ML-r2SCAN+rVV10 gives a CuMnAs(001)/ZrRu(110) stack a work function of CuMnAs minus that of ZrRu of 0.47 eV.
ML-r2SCAN shifted to the HSE06 gap gives Ru3Al2Si3 in I4_1, tetragonal a refractive index in the long-wavelength limit of 4.42.
ML-r2SCAN+rVV10 gives Y6V2Te3Se4 in P2/c, monoclinic a 450 nm reflectance of 27.8 %.
ML-DFT (r2SCAN) gives Sc2Cd4PoO11 in Cmcm, orthorhombic a vibrational Helmholtz free energy at 100 K of 53.4 meV per atom.
ML-r2SCAN+rVV10 with HSE06 band edges gives a film of SrZn2As2(0001) on Si(110), lattice match 3 a conduction-band edge of SrZn2As2 above that of Si of 0.11 eV.
ML-DFT (r2SCAN) predicts that Zr5VAs2 in P-4m2, tetragonal has an interband contribution to ε_2 at 3 eV of 14.5.
ML-r2SCAN+rVV10 predicts that Ce2YZrTi2Se11 in P-3, trigonal has a density of states at the Fermi level of 0.487 per eV per atom.
ML-r2SCAN+rVV10 with HSE06 band edges predicts that PtCoO2(0001)/Al2Ge2O7(11-1) (remark: this method failed a lab check) has a Φ_Bp of 3.92 eV.
ML-DFT (r2SCAN) gives HfV4B in C2/m, monoclinic a real part ε_1 of the complex permittivity for 633 nm light of 2.0.
ML-r2SCAN+rVV10 predicts that Sr6ZnBi2 in P-62m, hexagonal has a real part ε_1 of the complex permittivity for 633 nm light of 0.1.
ML-DFT (r2SCAN) predicts that Mg2Sc6Sn4IrOs3 in R-3m, rhombohedral has a wavelength at the reflectance minimum of 547 nm.
ML-r2SCAN+rVV10 predicts that a LiTl(110)/LaPt2(111) stack has a shortest interatomic distance across the interface of 2.64 Å.